Ga2 O4 Sr1 in P2_1/c, No. 14, substitutional lithium impurity at the strontium site (Li_Sr) by ML-HSE (remark: further charges may be stable) -> E(-1/0) - E_VBM 1.06 eV
Ge3 Pd6 Pt10 in P4/mmm, No. 123 by ML-DFT-LDA -> estimated band gap 0.00 eV